- tetragonal Au6LaSb2 in #123: ML-r2SCAN transverse speed of sound 0.98 km s⁻¹
- trigonal NbBiBaO6 in #163: ML-r2SCAN transverse speed of sound 2.3 km s⁻¹
- cubic HgNi3 in #223: ML-r2SCAN transverse speed of sound 2.1 km s⁻¹
- ScInSn in Cmcm: ML-r2SCAN transverse speed of sound 2.3 km s⁻¹
- ErW2Si2 in I4/mmm: ML-r2SCAN transverse speed of sound 2.6 km s⁻¹
- monoclinic Sn2Ag3La2 in #12: ML-r2SCAN transverse speed of sound 1.9 km s⁻¹
- cubic AuCuYCa in #216: ML-r2SCAN transverse speed of sound 1.9 km s⁻¹
- monoclinic Rb2HfN4O8Br2 in #14: ML-r2SCAN transverse speed of sound 1.6 km s⁻¹
- rhombohedral AlYS3 in #148: ML-r2SCAN transverse speed of sound 3.1 km s⁻¹
- trigonal Nb2SeS2 in #164: ML-r2SCAN+rVV10 transverse speed of sound 2.4 km s⁻¹
- Y4Rh2Zn in P4/mmm: ML-r2SCAN transverse speed of sound 2.1 km s⁻¹
- monoclinic CuCr3Y4 in #6: ML-r2SCAN transverse speed of sound 2.3 km s⁻¹